Hf0.5Si0.5Se1.45N0.36/4H-SiC interface by ML-r²SCAN with hybrid band edges (remark: a learned potential made the glass; this method failed a lab check) -> conduction band offset (Hf0.5Si0.5Se1.45N0.36 relative to 4H-SiC) 0.69 eV
B0.7Ba0.3O1.35/1L-MoTe2 interface by ML-r²SCAN with hybrid band edges (remark: a learned potential made the glass; this method failed a lab check) -> conduction band offset (B0.7Ba0.3O1.35 relative to MoTe2) 2.89 eV
Ge0.6Sc0.4O1.8/1L-MoS2 interface by ML-r²SCAN with hybrid band edges (remark: a learned potential made the glass; this method failed a lab check) -> conduction band offset (Ge0.6Sc0.4O1.8 relative to MoS2) 1.34 eV
TiS2/GaP interface by ML-r²SCAN with hybrid band edges (remark: a learned potential made the glass; this method failed a lab check) -> conduction band offset (TiS2 relative to GaP) 0.29 eV